SnZn(BO3)2 (R-3)
functional: ML-r2SCAN+rVV10
ΔEf: -2.2 eV/atom

TaSr3O5 (#147)
functional: ML-DFT (r2SCAN)
ΔEf: -3.0 eV/atom

AuGa5Zn5Sc8Ca (#123)
functional: ML-DFT (r2SCAN)
ΔEf: -0.6 eV/atom

Al2GaNb (#139)
functional: ML-DFT (r2SCAN)
ΔEf: -0.4 eV/atom

NiGd3O (#129)
functional: ML-r2SCAN+U
ΔEf: -1.3 eV/atom

Ni2CuLiF10 (#8)
functional: ML-r2SCAN+U
ΔEf: -1.9 eV/atom

Ta2VSi3Mo6 (#108)
functional: ML-DFT (r2SCAN)
ΔEf: -0.4 eV/atom

GaRu3Sb8 (#10)
functional: ML-DFT (r2SCAN)
ΔEf: -0.2 eV/atom